Properties predicted by machine learning for known or invented materials.

Calculations on Hf4Re3Al (Pmmm) with ML-r²SCAN yield a plasma frequency of 4.53 eV.

With ML-r²SCAN, we obtain for MoNiGe (P3m1) a shear modulus of 85 GPa.

Calculations on BaAgIn2Pt (I4mm) with ML-r²SCAN yield a bulk modulus of 63 GPa.

Calculations on Ba2AsCoO5 (P6_3mc) with ML-r²SCAN+U yield an estimated band gap of 2.76 eV.

With ML-r²SCAN+rVV10, we obtain for (NO2)W2F13 (P-1) a mean electron mass of 35 electron masses.

With an ML model of a dielectric-dependent hybrid with spin–orbit coupling, we obtain for the interface of β-In0.5Ga1.5O3 with β-Al0.75In0.25GaO3, coherently strained to (010)-oriented β-Al1.25In0.25Ga0.5O3 (remark: this method failed a lab check) a hole barrier from the first layer into the second of 0.05 eV.

Calculations on Li2In3Ga3P4Se4 (P-1) with ML-r²SCAN+U yield a shear modulus of 24.5 GPa.

With ML-r²SCAN on a learned potential's paths, we obtain for interstitial Sr (Sr_i) diffusion in SrAl2SnN4 (I-42m) (ion charge: 2, path: the easiest) a migration barrier of 1.03 eV.

With ML-r²SCAN, we obtain for the (010) Sc2Co2NiSi surface (Cmcm) a work function of 3.29 eV.

With ML-r²SCAN with HSE06 band edges, we obtain for a PtBi2 contact to AlGaAs2(110) (remark: this method failed a lab check) an electron barrier of 1.04 eV.

Calculations on Ta2BiSbO8 (I4/mcm) with ML-r²SCAN yield an energy of formation of -2.31 eV per atom.

Calculations on I4/mmm Sr3Ti2O7(001) on P-3m1 HfSe2(0001) with ML-r²SCAN+rVV10 with HSE06 band edges yield a valence offset (film less substrate) of 0.14 eV.

With ML-r²SCAN, we obtain for CsCa2MnO4(OH)4 (P-1) an estimated band gap of 1.28 eV.

With ML-r²SCAN+rVV10 with HSE06 band edges, we obtain for GaP(100) [F-43m] on top of HfO2(110) [Pca2_1] a valence offset (film less substrate) of 3.34 eV.

With ML-r²SCAN+rVV10, we obtain for the (132) InAlS3 surface (Cmc2_1) (from the bulk band edges) an ionization potential of 6.88 eV.

With ML-r²SCAN+rVV10, we obtain for Er3Au3Sn4 (I-43d) an energy of formation of -0.73 eV per atom.

Calculations on Zr3Ge(100) [P4_2/n] with a HfGeO4(001) [I4_1/a] overlayer with ML-r²SCAN+rVV10 (remark: this method failed a lab check) yield a work of separation of 3.02 J/m².

Calculations on LaMg3Bi2Mo3O18 (P42nm) with ML-HSE06 yield an estimated band gap of 0.12 eV.

With ML-GGA-PBEsol, we obtain for TiSn (Pnma) a resistivity at 300 K of 62 μΩ cm.

With ML-r²SCAN, we obtain for Sm2Y21SiGe3Au2 (P-6m2) a resistivity at 300 K of 184 μΩ cm.

With ML-r²SCAN on a learned potential's paths, we obtain for interstitial Sn (Sn_i) diffusion in dimagnesium stannide (Fm-3m) (path: the easiest) a migration barrier of 1.08 eV.

With ML-r²SCAN+rVV10, we obtain for WSe2(0001) [P6_3/mmc] with an InNbO4(11-1) [P2/c] overlayer (remark: this method failed a lab check) a work of separation of 0.36 J/m².

Calculations on amorphous (SiO2)0.694(La2O3)0.176(MgO)0.129 with ML-r²SCAN (remark: a learned potential made the glass) yield an estimated gap with tail states of 4.52 eV.

With ML-r²SCAN, we obtain for SrAg2MgF6 (P2_1/c) an energy of formation of -2.84 eV per atom.